Estimated by a model fitted to DFT

baddeleyite (ZrO$_{2}$), Be-W pair (BeZr–WZr) by ML-predicted HSE06 => E$_{b}$ for Be$_{Zr}$′′ + W$_{Zr}^{×}$ -> (Be$_{Zr}$–W$_{Zr}$)′′ (> 0 is attractive) 0.2 eV
monoclinic HfO2 in P21/c, Na on Hf's site next to Re on Hf's site by estimated HSE06 (remark: shallow levels aren't counted) => (2−/3−) thermodynamic transition level above the valence band edge 4.45 eV
diamond-cubic Si, N interstitial migration, q=0 by ML-estimated r2SCAN => migration barrier 1.01 eV
beta-Ga$_{2}$O$_{3}$ in C2/m, gallium divacancy (VGa–VGa) by ML-estimated HSE06 (remark: shallow levels aren't counted) => (2+/0) thermodynamic transition level above the valence band edge 1.26 eV
α-Al$_{2}$O$_{3}$, Nb-vacancy pair (NbAl–VAl) by estimated HSE06 (remark: shallow levels aren't counted) => (1+/0) thermodynamic transition level above the valence band edge 1.06 eV
4H-SiC in P63mc, Ga on C's site next to H on Si's site by ML-HSE06 (remark: shallow levels aren't counted) => (2−/3−) thermodynamic transition level above the valence band edge 2.83 eV